These calculated values have been blurred a little, so none is exact

4H-SiC [P63mc], F–P defect pair (F_{C}–P_{C}) by approximate HSE06 → E(+/0) - E_VBM 2.54 eV
zinc blende SiGe, P–P defect pair (P_{Si}–P_{Si}), an ordered alloy by approximate HSE06 (remark: P_Si–P_Si(0) can rearrange into a lower defect; P_Si–P_Si can rearrange into a lower defect; at or just beyond a band edge in HSE06) → E(+/0) - E_VBM 0.58 eV
α-Al2O3 [R-3c], Ga–Ge defect pair (Ga_{Al}–Ge_{Al}) by approximate HSE06 (remark: some electrons of Ga_Al–Ge_Al(-3) may be the host's own) → E(−/3−) - E_VBM 7.41 eV
monoclinic Ga2O3, Hf–vacancy defect pair (Hf_{Ga}–Vac_{O}) by approximate HSE06 (remark: at or just beyond a band edge in HSE06) → E(+/0) - E_VBM 4.19 eV